{"formula": "P42/mnm GeO2(110) on Immm K2PtS2(011)", "xc": "ML-r2SCAN+rVV10 with HSE06 band edges", "conduction band step from K2PtS2 to GeO2 [eV]": -1.96}
{"formula": "Fm-3m LiH(100) on Fm-3m SrF2(110)", "xc": "ML-r2SCAN+rVV10 with HSE06 band edges", "conduction band step from SrF2 to LiH [eV]": -0.38}
{"formula": "Pnnm FeSe2(101) on P42/mnm GeO2(100)", "xc": "ML-r2SCAN+rVV10 with HSE06 band edges", "conduction band step from GeO2 to FeSe2 [eV]": 1.30}
{"formula": "cubic Lu2Ti2O7(110)/tetragonal CdZnTe2(100) [zincblende (110)] interface", "xc": "ML-r2SCAN+rVV10 with HSE06 band edges", "conduction band step from CdZnTe2 to Lu2Ti2O7 [eV]": 0.13}
{"formula": "cubic ScN(100)/cubic SrTiO3(100) interface", "xc": "ML-r2SCAN+rVV10 with HSE06 band edges", "conduction band step from SrTiO3 to ScN [eV]": -0.61}
{"formula": "cubic CoSb3(110)/rhombohedral AgInO2(01-12) interface", "xc": "ML-r2SCAN+rVV10 with HSE06 band edges", "conduction band step from AgInO2 to CoSb3 [eV]": 0.59}
{"formula": "orthorhombic Ba2ZnAs2(110)/tetragonal Cs2HgO2(101) interface", "xc": "ML-r2SCAN+rVV10 with HSE06 band edges", "conduction band step from Cs2HgO2 to Ba2ZnAs2 [eV]": 0.78}
{"formula": "orthorhombic Bi2TeO6(110)/orthorhombic DyCl3(021) interface", "xc": "ML-r2SCAN+rVV10 with HSE06 band edges", "remark": "4f levels left out", "conduction band step from DyCl3 to Bi2TeO6 [eV]": -1.92}